## Ac1 Bi1 S5 Th1 (P1, No. 1)
ML-HSE06 hybrid DFT results
predicted band gap with SOC: 2.0 eV

## Ga1 Mn2 O6 Ti1 (R3, No. 146)
ML-r2SCAN+U results
spontaneous magnetization: 0.53 T

## CaYPd2 (P4/mmm)
ML-r2SCAN meta-GGA results
elastic tensor component C33: 110 GPa

## ordered Ba₀.₂₅Ca₀.₇₅O (Pm3̄m, No. 221)
ML-r2SCAN shifted to the HSE06 gap results
direct absorption onset at α = 10 μm⁻¹: 5.0 eV

## Ag3 Si3 Y2 Zn3 (P6̄2m, No. 189)
ML-r2SCAN meta-GGA results
imaginary part of the interband dielectric function at 5 eV: 7.6

## Ga3 Ni2 Zn3 (Pmmm, No. 47)
ML-r2SCAN meta-GGA results
unscreened Drude plasma energy: 6.8 eV

## Cu3 Se1 Te3 V1 (Cc, No. 9)
ML-r2SCAN meta-GGA results
maximum longitudinal piezoelectric modulus e: 0.2 C/m²

## Cu1 O3 Pu1 Rb1 (P2₁/m, No. 11)
ML-r2SCAN shifted to the HSE06 gap results
predicted onset energy in excess of the band gap Eg: 0.07 eV